Estimated by a model fitted to DFT

Crystal; Theory; Remark; Work of separation [J/m²]
cubic Cu(110) on a tetragonal ThOSe(001) substrate; ML-predicted r2SCAN+rVV10; this method failed a lab check: work of separation; 1.1
Pd(111)/SiO2(0001) (quartz type); ML-predicted r2SCAN+rVV10; this method failed a lab check: a work of adhesion's change between two substrates; 0.4